Output of a DFT surrogate (not simulated directly):

amorphous Mg15.4Ti13.3B11.7O59.6 by ML-r2SCAN+rVV10 (remark: a learned potential made the glass) => density 3.15 g cm⁻³
boron arsenide (110) deposited on hafnium(10-10) by ML-r2SCAN+rVV10 (remark: this method failed a lab check) => work of separation (WoS) 3.35 J/m^2
Bi31TcAs16Se32 (Pm) by ML-r2SCAN+rVV10 => heat of formation -0.26 eV per atom
Au2Cu7Ni6Pt4 (C2/m, monoclinic) by ML-r²SCAN => heat of formation -0.05 eV per atom
ErBi2O4Cl (P4/mmm), Bi on Er's site by ML-r2SCAN with HSE06 band edges (remark: further charges may be stable; 4f levels left out) => (0/+) thermodynamic transition level above the valence band edge 0.69 eV
O7SrTe3 (P3, trigonal) by ML-r²SCAN => electronic part of the relative permittivity (εel) 3.94
Hg2As3I (C2/c) by ML-r²SCAN => static dielectric constant ε0 21.9
BiNb2O7 (P21/c, monoclinic) by ML-r2SCAN+rVV10 => predicted electronic band gap 1.42 eV
yttrium monoselenide (100)/K2Pt(110) interface, coincidence cell 2 by ML-r2SCAN+rVV10 with HSE06 band edges (remark: this method failed a lab check) => electron Schottky barrier 0.22 eV
Al15Fe4La19 (P-31m, trigonal) by ML-r²SCAN => bare plasma frequency ωpl 1.58 eV
sodium pertechnetate (I41/a, tetragonal) by ML-HSE06, on the structure from r2SCAN+rVV10 => high-frequency dielectric constant (HSE06) 3.17
magnesium in platinum at 900 K by ML-r²SCAN => free energy of grain boundary segregation 0.06 eV
yttrium oxyfluoride (P21/c, monoclinic), Y-site Zr by ML-r2SCAN with HSE06 band edges (remark: further charges may be stable) => (0/+) thermodynamic transition level above the valence band edge 5.39 eV
rhenium(0001) on an yttrium orthoaluminate (001) substrate by ML-r2SCAN+rVV10 (remark: this method failed a lab check) => interfacial cleavage energy 1.70 J/m^2
LiCd2PSe (P212121) by ML-r²SCAN => ε_elec from r2SCAN 7.63
In5S4 (Pa-3, cubic) by ML-r2SCAN+rVV10 => heat of formation -0.54 eV per atom
Cu3Au(111) on a magnesium fluoride (101) substrate by ML-r2SCAN+rVV10 with HSE06 band edges => electron Schottky barrier 3.47 eV
CoPt6Rh8Ru (I4/m, tetragonal) by ML-r²SCAN => shear modulus μ 130 GPa
Ta3W (Fm-3m, cubic) by ML-r²SCAN => shear modulus μ 69 GPa
CuS5Sc7 (P4/mmm, tetragonal) by ML-GGA-PBEsol => shear modulus μ 55 GPa
AlGePSr2 (P21/m, monoclinic), Al-site Fe by ML-HSE (remark: further charges may be stable) => (−/0) thermodynamic transition level above the valence band edge 0.32 eV
monolayer zirconium triselenide in contact with Ti2CCl2 by ML-r2SCAN+rVV10 => unrelaxed work of separation W_sep 0.29 J/m^2
BeCl2I2InK (P-1, triclinic) by ML-r2SCAN+rVV10 => average electron effective mass 1.03 mₑ
Nb3Ni3Pt3Rh8Ru4 (P1, triclinic) by ML-r²SCAN => heat of formation -0.27 eV per atom